Surrogate-model predictions

Crystal; Space group; System; Theory; Remark; Result
sapphire (Al2O3); -; Cl atom occupying an O site next to interstitial N; ML-HSE06; shallow levels aren't counted; location of ε(0/-2) above the valence band edge 7.92 eV
ZnTe; F-43m; +3 state of interstitial Sb, zinc-blende; estimated HSE06; -; migration enthalpy 1.24 eV
HfZrO4; Pc; extra O atom between lattice sites immediately neighbouring Y occupying one Zr site, an ordered alloy; surrogate HSE06; shallow levels aren't counted; E(+1/-1) − E_VBM 1.15 eV
quartz-type GeO2; -; Sc atom occupying a Ge site next to substitutional Y on the Ge sublattice; ML-HSE06; -; binding energy (positive if they attract) (Sc_Ge(-1) + Y_Ge(0) → Sc_Ge–Y_Ge(-1)) 0.66 eV
wurtzite BeO; -; interstitial N atom and N on the O sublattice on neighbouring sites; surrogate HSE06; shallow levels aren't counted; 0/-1 level, VBM-referenced 4.95 eV
LaAlO3; -; Cr interstitial [+1], rhombohedral; surrogate HSE06; -; energy barrier for diffusion (excluding formation) 1.85 eV
fluorite CeO2; -; Cr_i defect immediately neighbouring the K_Ce substitutional defect; ML-predicted HSE06; -; binding energy of the complex formed via K_Ce(-1) + Cr_i(+4) → K_Ce–Cr_i(+3) 1.2 eV
rock-salt MgO; -; Na_Mg substitution paired with substitutional Zr on the Mg sublattice; ML-HSE06; -; binding energy of the pair in charge state +1 0.9 eV
monoclinic ZrO2; P21/c; Ga in place of one O atom next to Si replacing a Zr atom; ML-estimated HSE06; -; E_B (neutral) 2.05 eV
baddeleyite-type HfO2; -; interstitial C immediately neighbouring the S-on-O substitution; ML-estimated HSE06; shallow levels aren't counted; transition level below conduction band (+6/+4) 4.64 eV
bixbyite Sc2O3; -; As_O with a neighbouring V_O, q = +1; ML-estimated HSE06; -; rate-limiting migration barrier 2.24 eV
cubic BN; -; B_N-Se_N pair; ML-HSE06; -; energy gain upon B_N(0) + Se_N(+1) → B_N–Se_N(+1) 0.51 eV
α-quartz SiO2; P3221; interstitial H atom and Sc occupying one Si site on neighbouring sites; ML-estimated HSE06; -; defect-pair binding energy for Sc_Si(0) + H_i(+1) → Sc_Si–H_i(+1) 1.03 eV
4H-SiC; -; Be_C-Sn_Si pair; ML-estimated HSE06; -; stabilization energy of the pair in Be_C(-2) + Sn_Si(0) → Be_C–Sn_Si(-2) 0.09 eV
orthorhombic YF3; -; interstitial W atom [+3]; ML-r2SCAN; -; kinetic barrier to long-range diffusion 2.17 eV
TiN; -; Ta_N–V_N pair, rock-salt; ML-r2SCAN; -; kinetic barrier to long-range diffusion 3.95 eV
HfSiO4; I41/amd; Sn atom occupying a Hf site paired with a Fe_i interstitial; surrogate HSE06; -; charge-conserving binding energy for Sn_Hf(0) + Fe_i(+2) → Sn_Hf–Fe_i(+2) 0.38 eV
2H-WS2; P63/mmc; Ag on the W site next to substitutional Ag on the W sublattice; surrogate HSE06; shallow levels aren't counted; 0/-1 ionization level above the VBM 0.33 eV
zinc-blende InP; -; B_In-P_In pair; ML-estimated HSE06; shallow levels aren't counted; +2/+1 thermodynamic level below the CBM 0.45 eV
β-Ga2O3; -; B on Ga's site next to interstitial O; ML-HSE06; shallow levels aren't counted; +2/+1 level below the conduction band minimum 3.58 eV
silicon; -; complex of a single Ag atom replacing Si and one In atom in place of a host Si atom at nearest-neighbour separation; estimated HSE06; -; binding energy (positive if they attract) (Fermi level at the valence band's top) 1.41 eV
NiSi2; -; vacancy-mediated Cl_Ni (V_Ni partner), fluorite-type; ML-predicted r2SCAN; -; migration barrier 2.92 eV
bixbyite Y2O3; -; complex of silver at an yttrium site and carbon in place of one yttrium atom; surrogate HSE06; -; binding energy for all-neutral constituents 4.58 eV
wurtzite AlN; P63mc; one Fe atom in place of a host Al atom in the first coordination shell of an interstitial Li atom; ML-predicted HSE06; -; neutral complex dissociation energy 3.28 eV
bulk 2H-WSe2; -; nearest-neighbour configuration of an interstitial Fe atom and the O interstitial; ML-HSE06; shallow levels aren't counted; E(+1/0) − E_VBM 0.58 eV
rutile SnO2; P42/mnm; Ca on Sn's site next to La on Sn's site; ML-predicted HSE06; -; E_B (neutral) 1.4 eV
zinc-blende GaP; -; F on P's site next to interstitial Mn; ML-predicted HSE06; -; fixed-charge binding energy (q = -1) 1.61 eV
CaF2; Fm-3m; I_F with a neighbouring V_F in the +3 charge state, fluorite-type; ML-predicted r2SCAN; -; rate-limiting migration barrier 2.44 eV
LiTaO3; R3c; Si migration by the interstitial mechanism, rhombohedral, charge 0; ML-HSE06; -; migration barrier 0.98 eV
orthorhombic Si2N2O; -; interstitial Cr atom paired with the Cr interstitial at nearest-neighbour distance; ML-HSE06; shallow levels aren't counted; transition level above valence band (+2/+1) 2.43 eV
bixbyite In2O3; -; 1NN complex of substitutional Ca on the In site with Ca at a site normally held by In; estimated HSE06; -; Fermi-level-dependent binding energy at mid-gap -0.35 eV
zinc-blende ZnSe; -; Pt on interstitial sites, q = +1; ML-estimated HSE06; -; migration barrier 0.37 eV